Estimates, from a fitted model

Columns: ML-estimated linear thermal expansivity [10⁻⁶/K]; ML-estimated Debye characteristic temperature [kelvins]; ML-estimated formation enthalpy [eV per atom]
MnCoNiCr intermetallic, 15.1 460 -0.07
LuSc3GaBi3O12, 7.6 360 -2.64
BrCl, 50.4 130 -0.12
potassium calcium aluminum fluoride (K2CaAlF7), 19.7 410 -3.76
Li0.97Sr0.03, 44.3 290 0.00
AlAg3 intermetallic, 18.9 230 -0.09
Ge2Mn3Si, 15.5 480 -0.22
SbCrIO6, 9.0 400 -1.43
ytterbium cobalt lanthanum oxide (YbCoLa5O10), 10.5 370 -3.48
Ge0.3Sn0.7Sc6Te10, 14.5 230 -1.24
Ni2O7 (Pbam), 18.6 400 -0.43
Cr2Si3Zn3O12, 6.8 630 -2.59
Mg3.49Y0.01Sb1.8Bi0.2 (P-3m1, trigonal), 22.1 220 -0.47
VBiWO6, 8.1 350 -2.08
Sn3Pt intermetallic, 14.5 220 -0.39
Ti2Ag4AsO4F9, 17.9 230 -2.21